Estimated by a model fitted to DFT

TiAl(101) on LaPO4(010) (monazite structure)
functional: surrogate r²SCAN+rVV10
remark: this method failed a lab check: a work of adhesion's change between two substrates
work of separation W$_{sep}$: 1.04 J m⁻²

rutile RuO$_2$(110) deposited on orthorhombic FeB(110)
functional: surrogate r²SCAN+rVV10
work of separation W$_{sep}$: 3.04 J m⁻²